Estimates from a network trained on simulations for possibly hypothetical materials (not calculations)

Within ML-r²SCAN, La26Zn4CrCo5Ir6 (Cmmm) is found to have an E_form of -0.30 eV per atom.
Within ML-r²SCAN, Zn3Be2O5 (Cmcm) is found to have an E_form of -2.07 eV per atom.
Within ML-r²SCAN, MnIrCuB (F-43m) is found to have an E_form of -0.19 eV per atom.
Rb2Cu3IrF12 (R-3m) was studied in ML-r²SCAN, where its E_form equals -2.11 eV per atom.